Neural-network predictions for materials that may not exist (not calculations).

| formula | symmetry | case | method | remark | result |
|---|---|---|---|---|---|
| aluminum perrhenate (AlRe3O12) | Cmce | - | ML-DFT (r2SCAN) | - | hole mass 7.7 m_e |
| bilayer TiTeSe | - | - | ML-r2SCAN+rVV10 | this method failed a lab check | work of separation 0.331 J/m² |
| intermetallic Ni6Cu3Zn | Cm | Cu and Ni on each other's sites, charge: 0 | ML-DFT (r2SCAN) | - | energy to exchange two nearby atoms -0.28 eV |
| Fm-3m Ir(100) on P-31c Ti3O(0001), fit 2 | - | - | ML-r2SCAN+rVV10 | this method failed a lab check | work of separation 6.96 J/m² |
| Ir8C5O4 | P21/m | - | ML-DFT (r2SCAN) | - | energy of formation -0.26 eV per atom |
| potassium neptunium chloride (K2NpCl6) | C2/m | - | ML-r2SCAN+rVV10 | - | bulk modulus 15.6 GPa |
| intermetallic Y6Mg23Sn | Fm-3m | Sn and Y on each other's sites, charge: 0 | ML-DFT (r2SCAN) | - | energy to exchange two nearby atoms 1.71 eV |
| β-Al1.25In0.25Ga0.5O3/β-AlIn0.25Ga0.75O3 heterojunction, (010) orientation, at the in-plane lattice constant of β-Al1.25Ga0.75O3 | - | - | an ML model of a dielectric-dependent hybrid + SOC | this method failed a lab check | hole barrier from the first layer into the second -0.06 eV |
| CdS/Al0.8125Ga0.1875As0.8125Sb0.1875 on InP(001) | - | - | ML-HSE06 + SOC | this method failed a lab check | hole barrier from the first layer into the second -1.39 eV |
| barium tin sulfide (BaSnS2) | Pmc2_1 | - | ML-r2SCAN+rVV10 | - | shear modulus 23.1 GPa |
| arsenic selenide (As2Se3) | R-3m | migration of the arsenic vacancy, ion charge: 3, path: the easiest | ML-HSE06 on a learned potential's paths | - | migration barrier 0.84 eV |
| Ca0.5Pb0.5SnO3/K0.5Ag0.5TaO3 on Ba0.5Ca0.5Hf0.5Ti0.5O3(001) | - | - | an ML model of a dielectric-dependent hybrid + SOC | this method failed a lab check | hole barrier from the first layer into the second 0.47 eV |
| MgZn2Cl6 | C2/c | - | ML-r2SCAN+rVV10 | without LO-TO splitting | top optical phonon 366 cm⁻¹ |
| Cs3RbPb2Ge2 | I-42d | - | ML-r2SCAN+rVV10 | - | mean electron mass 0.65 electron masses |
| NiAl2 | P4/mmm | (211) surface | ML-DFT (r2SCAN) | - | work function 4.37 eV |
| Cd (0001)/1L MoSSe (Se side down) contact | - | - | ML-r2SCAN+rVV10 with HSE06 band edges | this method failed a lab check | electron barrier 0.49 eV |